Neural-network predictions (not simulated directly)

## tetragonal Tl<sub>2</sub>MnBr<sub>4</sub> (thallium manganese bromide) (I4/mmm, tetragonal), (110) surface
ML-r2SCAN+rVV10 results
ionization potential: 6.24 eV

## monoclinic C<sub>2</sub>H<sub>3</sub>KI<sub>4</sub>O<sub>4</sub> (P2<sub>1</sub>/c, monoclinic)
ML-r2SCAN+rVV10 results
effective mass of electrons: 1.77 m_e